Calculated results with some random noise added

Q: What does approximate HSE give for fluorine incorporated on the oxygen sublattice next to indium incorporated on the tin sublattice in alpha-SnO (P4/nmm)?
A: The E_bind for Fermi energy at mid-gap (isolated defects minus complex) is 0.19 eV.

Q: What does approximate HSE give for lithium incorporated on the aluminum sublattice next to silicon incorporated on the aluminum sublattice in AlN?
A: The E_bind for Li_Al⁻ + Si_Al⁺ -> (Li_Al–Si_Al)⁰ (isolated defects minus complex) is 0.62 eV.

Q: What does approximate HSE give for Hf on Al's site next to N on O's site in α-Al2O3 (R-3c)?
A: The E_bind for Hf_Al⁰ + N_O⁻ -> (Hf_Al–N_O)⁻ (isolated defects minus complex) is 0.08 eV.

Q: What does approximate HSE give for tin incorporated on the indium sublattice next to an indium monovacancy in bixbyite In2O3?
A: The E_bind for Fermi energy at the conduction band edge (isolated defects minus complex) is 1.52 eV.

Task: estimate the approximate HSE result for phosphorus incorporated on the germanium sublattice next to an oxygen monovacancy in α-quartz GeO2 (remark: the host may rearrange around P_Ge(-1)).
Answer: E_bind for P_Ge⁻ + V_O⁰ -> (P_Ge–V_O)⁻ (isolated defects minus complex) 0.1 eV

Task: estimate the approximate HSE result for Si on Hf's site next to Sr on Hf's site in monoclinic HfO2 (P21/c) (remark: the host may rearrange around Si_Hf–Sr_Hf(0); the host may rearrange around Sr_Hf(0)).
Answer: E_bind for neutral defects (isolated defects minus complex) 2.16 eV

Task: estimate the approximate HSE result for fluorine incorporated on the oxygen sublattice next to fluorine incorporated on the oxygen sublattice in α-quartz SiO2.
Answer: E_bind for Fermi energy at the conduction band edge (isolated defects minus complex) -1.02 eV

Task: estimate the approximate HSE result for N on As's site next to a vacancy of Ga in zinc-blende GaAs (F-43m) (remark: v_Ga can rearrange into a lower defect).
Answer: E_bind for Fermi energy at the valence band edge (isolated defects minus complex) 0.06 eV